# Neural-network predictions for possibly hypothetical materials (not calculations)

Formula	Functional	Remark	Valence offset (film less substrate) [eV]
P-3m1 La2O3(0001) on I41/a SrWO4(112)	ML-r2SCAN+rVV10 with HSE06 band edges	-	1.4
orthorhombic InVO4(010)/cubic Si(111) heterojunction	ML-r2SCAN+rVV10 with HSE06 band edges	-	-2.8
rhombohedral CrCl3(0001)/tetragonal K2HgO2(110) heterojunction	ML-r2SCAN+rVV10 with HSE06 band edges	-	-2.5
cubic InAs(110)/rhombohedral TlErS2(0001) heterojunction	ML-r2SCAN+rVV10 with HSE06 band edges	4f levels left out	-0.4
cubic ScPtSb(110)/β-In2S3(001) heterojunction	ML-r2SCAN+rVV10 with HSE06 band edges	-	2.1
half-Heusler YNiSb(110)/cubic BeS(110) heterojunction	ML-r2SCAN+rVV10 with HSE06 band edges	-	2.5
orthorhombic CuSbS2(001)/rhombohedral Al2O3(01-12) heterojunction	ML-r2SCAN+rVV10 with HSE06 band edges	-	2.7
I-42m Zr3GeO8(001) on P42/mnm SnO2(100), fit 3	ML-r2SCAN+rVV10 with HSE06 band edges	-	-0.1
cubic CaTe(100)/tetragonal Ba2HfS4(001) heterojunction	ML-r2SCAN+rVV10 with HSE06 band edges	-	1.1
cubic CaS(100)/rhombohedral Bi2Te2S(0001) heterojunction	ML-r2SCAN+rVV10 with HSE06 band edges	-	-0.2
rhombohedral GeTe(11-20)/rhombohedral CaMgC2O6(10-14) heterojunction	ML-r2SCAN+rVV10 with HSE06 band edges	-	3.8
SiO2(001) [P4_12_12]/orthorhombic Ta3N5(110) heterojunction	ML-r2SCAN+rVV10 with HSE06 band edges	-	-2.4
perovskite CaSnO3(001)/tetragonal ZnSnP2(110) heterojunction	ML-r2SCAN+rVV10 with HSE06 band edges	-	-2.9
triclinic In4Sn3O12(001)/ε-GaSe(0001) heterojunction	ML-r2SCAN+rVV10 with HSE06 band edges	-	-2.3
ferroelectric orthorhombic ZrO2(110)/cubic Tm2O3(110) heterojunction	ML-r2SCAN+rVV10 with HSE06 band edges	4f levels left out	0.1
h-YInO3(10-10)/tetragonal SrWO4(101) heterojunction	ML-r2SCAN+rVV10 with HSE06 band edges	-	1.0
cubic BaTe(100)/cubic BaO(100) heterojunction	ML-r2SCAN+rVV10 with HSE06 band edges	-	0.9
hexagonal WS2(0001)/rhombohedral BaSiF6(10-10) heterojunction	ML-r2SCAN+rVV10 with HSE06 band edges	-	5.0
orthorhombic Ba2ZnAs2(010)/rock-salt NaI(110) heterojunction, lattice match 2	ML-r2SCAN+rVV10 with HSE06 band edges	-	2.6
cubic NaCl(100)/trigonal SiO2(10-11) heterojunction, lattice match 3	ML-r2SCAN+rVV10 with HSE06 band edges	-	1.4
zircon-type ZrSiO4(100)/orthorhombic PtF4(010) heterojunction	ML-r2SCAN+rVV10 with HSE06 band edges	-	0.0
rhombohedral MgAl2Se4(0001)/hexagonal ZnO(0001)A heterojunction	ML-r2SCAN+rVV10 with HSE06 band edges	-	1.6
orthorhombic TlI(001)/chalcopyrite CuInTe2(103) heterojunction	ML-r2SCAN+rVV10 with HSE06 band edges	-	-1.2
chalcopyrite MgGeAs2(001)/rhombohedral RbHoSe2(10-14) heterojunction	ML-r2SCAN+rVV10 with HSE06 band edges	4f levels left out	0.8